Estimates, from a fitted model

# ML-estimated static dielectric constant ε_s; ML-estimated melting point T_m [kelvins]; ML-estimated modulus of compression [GPa]; ML-estimated formation enthalpy per atom [eV/atom]
ScAsO<sub>3</sub>, 11 1300 77 -2.62
TbInTe<sub>3</sub> (P6<sub>3</sub>cm), 15 1200 30.6 -0.99
Cl<sub>3</sub>N<sub>0.08</sub>P<sub>0.92</sub>, 4.6 230 6.6 -0.78
K6Al2Bi2O9, 11 1200 44.6 -2.08
LaMoNaO<sub>8</sub>W, 12 1400 78 -2.58
Eu<sub>2</sub>MnCoO<sub>6</sub>, 19 1700 170 -2.61
Bi<sub>0.3</sub>Lu<sub>0.7</sub>F<sub>3</sub>, 16 1200 84 -3.68
CeRuO<sub>4</sub>, 26 1800 179 -2.43
GdCoF3, 10 1500 100 -3.24
Co<sub>0.25</sub>F<sub>2</sub>Pd<sub>0.75</sub>, 5.7 1100 92 -1.81
BaPr<sub>3</sub>Ta<sub>3</sub>Ti<sub>4</sub>O<sub>21</sub>, 69 2000 132 -3.41
Fe<sub>2</sub>(GeO<sub>3</sub>)<sub>3</sub>, 10 1500 104 -1.84
ErSr2O5, 15 2000 102 -2.90
Ca<sub>5</sub>Ta<sub>2</sub>Nb<sub>2</sub>O<sub>15</sub>, 34 2100 136 -3.27
Al<sub>2</sub>MgPtO<sub>6</sub> (P2<sub>1</sub>/c), 10 1900 213 -2.56
Ni<sub>0.952</sub>Cd<sub>0.048</sub>O, 12 2000 189 -1.24
La8Y6S21, 20 1900 76 -2.43
SrAl<sub>2</sub>As<sub>2</sub>O<sub>7</sub>, 7.1 1400 57 -2.60
Ca3As2O8, 15 1800 89 -2.61
V<sub>0.1</sub>Ti<sub>0.9</sub>O<sub>2</sub> (P4<sub>2</sub>/mnm), 170 2000 216 -3.19
BeAl<sub>0.98</sub>Ga<sub>0.02</sub>SiO<sub>5</sub>H, 6.5 1600 149 -2.90
Sr4PrBi3O10, 24 1500 62 -2.42
Cu<sub>4</sub>AgP<sub>3</sub>O<sub>12</sub>, 9 1200 73 -1.70
RbSbS<sub>3</sub>, 12 740 16.0 -0.67